Machine-learning estimates, not calculations

Q: What does ML-predicted HSE06 give for Mg on Hf's site next to O on Hf's site in monoclinic HfO2 (P21/c) (remark: shallow levels aren't counted)?
A: The trap level E_t − E_v (5-/4-) is 4.78 eV.